AgYSe₂(101̄1) surface [R3̄m, rhombohedral], from the bulk band edges | ML-HSE06 | ionization potential 5.8 eV
Ba3Sr2SCl2O7 [C2/c], (111) surface, from the bulk band edges | ML-r²SCAN+U | ionization potential 4.3 eV
InLaSe₃(010) surface [Cmc2₁, orthorhombic], from the bulk band edges | ML-HSE06 | ionization potential 6.5 eV
C₄H₃KF₂O₄(001) surface [C2/c, monoclinic], from the bulk band edges | ML-r²SCAN+rVV10 | ionization potential 6.7 eV
KErTe₂(101̄4) surface [R3̄m, rhombohedral], from the bulk band edges | ML-HSE06 (remark: 4f levels left out) | ionization potential 4.8 eV
Mg₂NiMoO₆(101̄) surface [P2₁/c, monoclinic], from the bulk band edges | ML-HSE06 | ionization potential 7.9 eV
SrSi(PO₄)₂(001) surface [C2/m, monoclinic], from the bulk band edges | ML-r²SCAN | ionization potential 4.4 eV
SrLa₂FeO₅(211) surface [P4/mbm, tetragonal], from the bulk band edges | ML-HSE06 | ionization potential 4.1 eV